However they are worded, all statements below give machine-learned estimates of the named method's results, not calculations or measurements. Some random noise has been added.

Based on ML-predicted HSE06, the neutral-pair binding energy (positive when the pair is more stable than its separate neutral parts) for the first-neighbour pair formed by one Zr atom in place of a host Ge atom and a single H interstitial in SiGe, ordered as zinc blende (the real alloy is random) is estimated at 1.4 eV.
We report the ML-predicted HSE06 binding energy (cost of moving the two defects far apart, all species neutral) for a complex of Ru occupying one Si site and an extra Nb atom between lattice sites at nearest-neighbour separation in SiGe as 1.8 eV.
If you need the incremental binding energy (separate cluster and interstitial minus the combined complex, all neutral) for Si (Fd-3m) containing an extra Sc atom between lattice sites attached to a single GeV defect, ML-predicted HSE06 gives 3.5 eV.
Within ML-predicted HSE06, the pair binding energy (neutral charge states, negative if unbound) for SiGe, ordered as zinc blende (the real alloy is random) containing one Sn atom in place of a host Si atom and one Sb atom in place of a host Ge atom as nearest neighbours comes to 0.4 eV.
Question: For the complex formed when N at an interstitial site joins a vacant site bordered by four Zn in substitutional positions in Si (Fd-3m), what is the interstitial detachment energy (cost of moving the added interstitial far from the cluster, all species neutral) in ML-predicted HSE06? Answer: 1.7 eV.
Evaluating the total association energy (energy released when the vacancy and all dopants come together, all species neutral) for a vacancy whose nearest neighbours include two Mg and one P in silicon with ML-predicted HSE06 gives 5.7 eV.
ML-predicted HSE06 binding energy (separated minus paired, all defects neutral) for interstitial Ti with Fe on the Si sublattice as its nearest neighbour in Si (Fd-3m): 2.28 eV.
The ML-predicted HSE06 functional places the binding energy for a defect pair in SiGe, ordered as zinc blende (the real alloy is random) with an interstitial Hf atom next to a single Cu interstitial (remark: all defects neutral) at about 0.8 eV.
For Ta at an interstitial site held at a monovacancy with four Ga substituted in its first shell in Si (Fd-3m), we find the ML-predicted HSE06 trap binding energy (last interstitial only, all species neutral, positive if trapped) to be 1.80 eV.
Question: For one Ag atom in place of a host Si atom and the F_i defect side by side in Si (Fd-3m), what is the neutral complex binding energy in ML-predicted HSE06? Answer: about 1.3 eV.
Q: What is the ML-predicted HSE06 pairwise binding energy for a pair of adjacent defects in SiGe, ordered as zinc blende (the real alloy is random) comprising an interstitial Cr atom and a single Be atom replacing Si (remark: all defects neutral)? A: about 1.9 eV.
Turning to a pair of adjacent defects in Si (Fd-3m) comprising a substitutional Ni atom and Sb occupying one Si site (remark: all defects neutral), the ML-predicted HSE06 defect-pair binding energy amounts to about 1.47 eV.
